Approximate values from a learned model for possibly hypothetical materials (not calculations)

| Formula | Space group | System | Theory | Remark | Result |
|---|---|---|---|---|---|
| BeGeP2 | Pna21 | (1 0 0) surface plane | ML-r²SCAN | - | ionization potential (IP) 5.47 eV |
| CaLi14O8 | F222 | - | ML-r²SCAN+U | - | shear modulus G 58 GPa |
| interface of Si with In0.75Al0.25P, coherently strained to (001)-oriented InAs0.6875P0.3125 | - | - | ML-HSE06 + spin-orbit coupling | this method failed a lab check | VBM of Si relative to In0.75Al0.25P 0.50 eV |
| melt-quenched amorphous Ti0.53Al0.26Ta0.21Ox | - | - | ML-r²SCAN+rVV10 | a learned potential made the glass | E-modulus 121 GPa |